Crystal & Symmetry & Theory & Largest longitudinal e [C/m²] \\
\hline
Ag$_4$O$_4$STe & P2$_1$3 & ML-r2SCAN & 0.04 \\